Machine-learning estimates, not calculations

Crystal, Case, Theory, Fermi-level-dependent binding energy at the conduction band's bottom [eV]
rutile GeO2, nearest-neighbor pair of interstitial F and a C_O substitution, estimated HSE06, -0.33